Estimated by a model fitted to DFT

zinc-blende InP, Mg on In's site next to interstitial In by estimated HSE06 → equilibrium binding energy at mid-gap 1.59 eV
ZnTe, Pd atom at an interstitial site in the +2 charge state, zinc-blende by estimated r2SCAN → hopping barrier for long-range diffusion 0.61 eV
tetragonal SrTiO3, complex of potassium replacing a strontium atom and a chromium atom at an interstitial site by surrogate HSE06 → binding energy (positive if they attract) (between neutral defects) 2.93 eV
wurtzite BeO, Ca on Be's site next to Ni on Be's site by ML-estimated HSE06 (remark: shallow levels aren't counted) → E(+2/+1) − E_VBM 0.36 eV
α-quartz SiO2, vacancy of O next to interstitial H by ML-predicted HSE06 (remark: shallow levels aren't counted) → +3/+1 level relative to the VBM 1.3 eV
monoclinic Ga2O3, Mg_Ga-W_Ga pair by ML-predicted HSE06 → binding energy for E_F pinned at mid-gap 0.97 eV
monoclinic HfO2 [P21/c], In replacing a Hf atom next to an Y_Hf substitution by surrogate HSE06 → binding energy of the complex formed via In_Hf(-1) + Y_Hf(-1) → In_Hf–Y_Hf(-2) -0.15 eV
4H-SiC [P63mc], beryllium interstitial next to an extra, interstitial oxygen atom by ML-HSE06 (remark: shallow levels aren't counted) → transition level above valence band (0/-2) 3.11 eV
cubic Sc2O3, V_Sc-V_Sc pair by estimated HSE06 → binding energy of the pair in charge state -2 1.79 eV
ZrO2 [P21/c], interstitial zinc diffusion, monoclinic, charge 0 by estimated r2SCAN → hopping barrier for long-range diffusion 2.1 eV
fluorite CeO2, Ce on O's site next to interstitial Cu by estimated HSE06 (remark: shallow levels aren't counted) → +7/+6 level relative to the VBM 0.99 eV
cubic diamond (C), P on C's site next to Se on C's site by estimated HSE06 → stabilization energy of the pair in P_C(0) + Se_C(0) → P_C–Se_C(0) 0.8 eV
GeO2, C_O + V_O complex, q = 0, α-quartz by ML-r2SCAN → migration barrier 3.02 eV
hafnon, HfSiO4, nearest-neighbor pair of germanium on the silicon site and germanium at a silicon site by ML-estimated HSE06 → binding energy associated with Ge_Si(0) + Ge_Si(+1) → Ge_Si–Ge_Si(+1) 0.05 eV
ZnO, Zr_Zn–V_Zn complex [0], wurtzite by ML-estimated r2SCAN → migration barrier 1.46 eV
β-Si3N4, complex of substitutional La on the Si sublattice and a Ti atom occupying a Si site by ML-HSE06 → energy gain upon La_Si(-1) + Ti_Si(0) → La_Si–Ti_Si(-1) 0.26 eV
bixbyite Y2O3, 1NN complex of the K_Y substitutional defect with the O interstitial by ML-predicted HSE06 → reaction energy gain for K_Y(0) + O_i(0) → K_Y–O_i(0) 1.44 eV
cubic GaAs, nearest-neighbor pair of a Be atom at an interstitial site and Mg substituting for Ga by surrogate HSE06 → binding energy of the neutral pair 1.63 eV
diamond cubic Si [Fd-3m], nearest-neighbour configuration of a single Fe interstitial and a single F interstitial by ML-estimated HSE06 → binding energy evaluated at the conduction band's bottom 0.59 eV
LiTaO3, Au in interstitial configuration, q = +2, rhombohedral by ML-estimated r2SCAN → energy barrier for diffusion (excluding formation) 1.46 eV
InGaZnO4 [P2/m], nearest-neighbour configuration of a vacant In site and substitutional Fe on the Ga site, an ordered alloy by ML-predicted HSE06 → binding energy (Fermi level at the valence band's top) 0.32 eV
ZrSiO4 [I41/amd], I-on-O substitution and substitutional Cd on the Si site side by side by estimated HSE06 (remark: shallow levels aren't counted) → transition level above valence band (+4/+3) 0.39 eV
wurtzite AlN, Mo on Al's site next to Ti on Al's site by ML-predicted HSE06 (remark: shallow levels aren't counted) → energy of the +4/+3 transition below the conduction band bottom 5.26 eV
MgO [Fm-3m], As on Mg's site next to Sr on Mg's site by ML-predicted HSE06 → association energy for As_Mg(+3) + Sr_Mg(0) → As_Mg–Sr_Mg(+3) 0.28 eV
cubic BN, complex of N replacing a B atom and a Sr_B substitution by ML-predicted HSE06 → defect-pair binding energy for N_B(+2) + Sr_B(0) → N_B–Sr_B(+2) 2.04 eV
wurtzite GaN [P63mc], C on Ga's site next to Ti on Ga's site by ML-estimated HSE06 → binding energy of the pair in charge state +1 0.43 eV
bulk 2H-MoS2, substitutional P on the Mo site in the first coordination shell of Cl occupying one S site by estimated HSE06 → binding energy (attraction positive) for Cl_S(0) + P_Mo(-1) → Cl_S–P_Mo(-1) 0.45 eV
zinc-blende SiGe [F-43m], Au on Ge's site next to Zn on Ge's site, an ordered alloy by surrogate HSE06 → complex binding energy, Au_Ge(0) + Zn_Ge(-2) → Au_Ge–Zn_Ge(-2) 0.27 eV
zinc blende gallium phosphide [#216], interstitial vanadium diffusion, 2+ charge state by ML-predicted DFT-r2SCAN → migration barrier 1.48 eV
tetragonal SnO, Br in place of one O atom paired with an O vacancy by ML-predicted HSE06 → binding energy (positive if they attract) (Fermi level at the valence band's top) -0.02 eV
HfZrO4 [Pc], Cd_Hf-V_Zr complex, an ordered alloy by surrogate HSE06 (remark: shallow levels aren't counted) → -4/-6 level relative to the VBM 2.32 eV
rhombohedral LaAlO3, Nb_Al-Ti_Al complex by estimated HSE06 (remark: shallow levels aren't counted) → energy of the +3/+2 transition above the valence band top 3.62 eV